Estimates for ideal, clean interfaces

{"compound": "FeRh (110) (Pm-3m) grown on RuAl (111) (Pm-3m)", "method": "ML-predicted r2SCAN+rVV10", "work of separation [J/m2]": 4.35}
{"compound": "Fe3Al (100) (Fm-3m) grown on GaN (110) (F-43m)", "method": "ML-predicted r2SCAN+rVV10", "remark": "this method failed a lab check: work of separation", "work of separation [J/m2]": 2.97}
{"compound": "Fd-3m YIr2(100) on Fm-3m Co(111)", "method": "ML-predicted r2SCAN+rVV10", "work of separation [J/m2]": 3.6}
{"compound": "W2C (101) (Pbcn) grown on KN3 (100) (I4/mcm)", "method": "ML-predicted r2SCAN+rVV10", "remark": "this method failed a lab check: work of separation", "work of separation [J/m2]": 1.19}
{"compound": "LaMg3 (100) (Fm-3m) grown on YSi (001) (Cmcm)", "method": "ML-predicted r2SCAN+rVV10", "work of separation [J/m2]": 1.87}
{"compound": "CoSn (20-21) (P6/mmm) grown on RbAlF4 (100) (P4/mbm)", "method": "ML-predicted r2SCAN+rVV10", "remark": "this method failed a lab check: work of separation", "work of separation [J/m2]": 0.3}
{"compound": "LaRh (001) (Cmcm) grown on Cu2CdSiTe4 (001) (I-42m)", "method": "ML-predicted r2SCAN+rVV10", "remark": "this method failed a lab check: work of separation", "work of separation [J/m2]": 1.44}
{"compound": "Mo2N (101) (I41/amd) grown on GaN (110) (F-43m)", "method": "ML-predicted r2SCAN+rVV10", "remark": "this method failed a lab check: work of separation", "work of separation [J/m2]": 3.76}
{"compound": "PrMg2 (100) (Fd-3m) grown on WP2 (010) (Cmc21)", "method": "ML-predicted r2SCAN+rVV10", "work of separation [J/m2]": 2.71}
{"compound": "BaF2 (110) (Fm-3m) grown on LiCl (100) (Fm-3m)", "method": "ML-predicted r2SCAN+rVV10", "work of separation [J/m2]": 0.52}
{"compound": "LaMg (110) (Pm-3m) grown on Nb2Se3 (10-1) (P21/m)", "method": "ML-predicted r2SCAN+rVV10", "work of separation [J/m2]": 1.71}
{"compound": "W2C (101) (Pbcn) grown on Pt6Si5 (001) (P21/m)", "method": "ML-predicted r2SCAN+rVV10", "work of separation [J/m2]": 4.58}